# Properties predicted by machine learning for real and hypothetical materials (not calculations)

Cr(NO3)2 in Pa-3, neutral O vacancy, O-rich by ML-r2SCAN+U → energy of formation 1.4 eV
sodium peroxide in No. 221, neutral vacant O site, oxygen chemical potential at its upper limit by ML-DFT-r2SCAN → energy of formation 0.5 eV
copper antimony ditelluride in No. 156, neutral vacant Sb site, antimony chemical potential at its upper limit by ML-DFT-r2SCAN → energy of formation 0.3 eV
Ga₂GeTe in No. 122, neutral vacant Te site, tellurium chemical potential at its upper limit by ML-DFT-r2SCAN → energy of formation 3.4 eV
BiZn2NbO6 in P-1, neutral Nb vacancy, Nb-rich by ML-DFT-r2SCAN → energy of formation 14.0 eV
SrMg₆Zn₄ in No. 187, neutral vacant Zn site, zinc chemical potential at its upper limit by ML-DFT-r2SCAN → energy of formation 0.8 eV
Th₂COTe in No. 66, neutral vacant O site, oxygen chemical potential at its upper limit by ML-DFT-r2SCAN → energy of formation 6.7 eV
BaNa₂HfZrN₄ in No. 10, neutral vacant N site, nitrogen chemical potential at its upper limit by ML-DFT-r2SCAN → energy of formation 3.2 eV